ML-r2SCAN predicts that MgZnGa₃Rh₅Au₂ [P-42m] has a bulk modulus of 181 GPa. ML-r²SCAN+rVV10 gives AlCrSe₃ [Cmc2₁] a bulk modulus of 38.8 GPa. ML-r2SCAN predicts that La3SbN [Pm-3m] has a bulk modulus of 78 GPa. ML-r²SCAN+U predicts that Cs3K3CrCuC6 [P-1] has a bulk modulus of 21.7 GPa.